Surrogate-model predictions

| compound | theory | remark | work of separation [J/m²] |
|---|---|---|---|
| tetragonal AlInP₂ (112) [zincblende (110)] on monoclinic LaTaO₄ (100) | ML-estimated r2SCAN+rVV10 | - | 1.19 |
| Pbcn V2C(010) on Pnma Cs2S(001) | ML-estimated r2SCAN+rVV10 | this method failed a lab check: work of separation | 1.31 |
| Pm-3m AuZn(100) on Pm-3m YMg(110) | ML-estimated r2SCAN+rVV10 | - | 3.18 |
| rhombohedral NdAlO₃ (101̄4) on half-Heusler TaRuSb (110) | ML-estimated r2SCAN+rVV10 | - | 1.74 |
| hexagonal CdS (101̄0) on rhombohedral KErS₂ (0001) | ML-estimated r2SCAN+rVV10 | - | 0.43 |
| R-3m KHoS2(10-14) on F-43m InAs(110) | ML-estimated r2SCAN+rVV10 | - | 0.5 |
| fcc Pt (111) on ε-ZnO₂H₂ (010) | ML-estimated r2SCAN+rVV10 | this method failed a lab check: work of separation | 1.48 |
| bcc Nb (110) on tetragonal Co₂B (110) | ML-estimated r2SCAN+rVV10 | - | 5.02 |
| Fm-3m HoS(100) on R-3m Sr2NI(11-20) | ML-estimated r2SCAN+rVV10 | this method failed a lab check: work of separation | 0.85 |
| palmierite-type Ba₃P₂O₈ (0001) on trigonal BaMg₂Sb₂ (0001) | ML-estimated r2SCAN+rVV10 | - | 0.53 |
| tetragonal BiOCl (001) on tetragonal Cu₂CdSnS₄ (001) | ML-estimated r2SCAN+rVV10 | - | 0.38 |
| P-6m2 ZrTe(10-11) on Cmcm TaB(111) | ML-estimated r2SCAN+rVV10 | - | 3.28 |
| Bi (0001) in contact with rock salt-structured TaN (001) | ML-estimated r2SCAN+rVV10 | this method has passed no lab check, and failed one on pairs that react | 1.01 |
| hexagonal Hf₅Ge₃ (0001) on fcc Al (110) | ML-estimated r2SCAN+rVV10 | - | 3.14 |
| hexagonal Ti (0001) on B2 HoMg (100) | ML-estimated r2SCAN+rVV10 | - | 2.81 |
| hexagonal Zr (101̄1) on rhombohedral KLaS₂ (101̄1) | ML-estimated r2SCAN+rVV10 | this method failed a lab check: work of separation | 1.34 |
| Pm-3m TbHg(111) on F-43m ZnTe(111)A | ML-estimated r2SCAN+rVV10 | this method failed a lab check: work of separation | 1.78 |
| hexagonal BaAgP (0001) on cubic GaAs (111)A | ML-estimated r2SCAN+rVV10 | - | 0.6 |
| hexagonal Sm (0001) on rhombohedral Ga₂O₃ (0001) | ML-estimated r2SCAN+rVV10 | this method failed a lab check: work of separation | 2.77 |
| rhombohedral Ni₃C (011̄2) on tetragonal TeO₂ (101) | ML-estimated r2SCAN+rVV10 | this method failed a lab check: work of separation | 1.74 |
| Cmcm ScSi(010) on P63mc InN(11-20) | ML-estimated r2SCAN+rVV10 | this method failed a lab check: work of separation | 2.15 |
| cubic BaNbO₃ (100) on tetragonal Pt₃Ge (101) | ML-estimated r2SCAN+rVV10 | - | 2.59 |
| hexagonal NbSe₂ (0001) on tetragonal MnIr (101) | ML-estimated r2SCAN+rVV10 | - | 1.71 |
| fcc Pt (111) on monoclinic Ni₃Sn₄ (201̄) | ML-estimated r2SCAN+rVV10 | - | 3.2 |
| cubic BeS (110) on cubic Rb₂PbCl₆ (111) | ML-estimated r2SCAN+rVV10 | - | 0.21 |
| cubic Mo₃Ga (110) on cubic ZrRh₃ (111) | ML-estimated r2SCAN+rVV10 | - | 4.54 |
| hexagonal AuSn (101̄1) on bcc Cr (100) | ML-estimated r2SCAN+rVV10 | - | 2.71 |
| fcc Pt (100) on orthorhombic BaBr₂ (100) | ML-estimated r2SCAN+rVV10 | this method failed a lab check: work of separation | 0.9 |
| I4/mmm Pa(101) on F-43m BP(111)B | ML-estimated r2SCAN+rVV10 | this method failed a lab check: work of separation | 3.49 |
| Sc (0001) in contact with Ti-terminated CaTiO₃ (010) | ML-estimated r2SCAN+rVV10 | this method failed a lab check: a work of adhesion's change between two substrates | 2.92 |
| AlB2-type ThNi₂ (101̄0) on bcc Cr (110) | ML-estimated r2SCAN+rVV10 | - | 4.36 |
| hexagonal BaAg₅ (101̄0) on orthorhombic Sr₃P₄ (110) | ML-estimated r2SCAN+rVV10 | this method failed a lab check: work of separation | 1.07 |